YNiSi2 [Cmcm], (010) surface
functional: an ML model of the study of adsorption in HSE06+D4 (starting from r²SCAN+rVV10's structures)
HSE06-D4 adsorption energy of CO: -1.58 eV